Values estimated by a neural network for possibly hypothetical materials (not first-principles results):

| Crystal | Space group | Theory | G-modulus [GPa] |
|---|---|---|---|
| Sr2CaY2CrN5 | P-1 | ML-DFT (PBEsol) | 48.7 |
| CuZr4Se8 | F-43m | ML-r2SCAN meta-GGA | 26.3 |
| Ta$_{3}$SbSe$_{6}$ | P1 | ML-r2SCAN+rVV10 | 35.2 |
| La$_{2}$SbO$_{5}$Br | P2$_{1}$/c | ML-r2SCAN meta-GGA | 41.0 |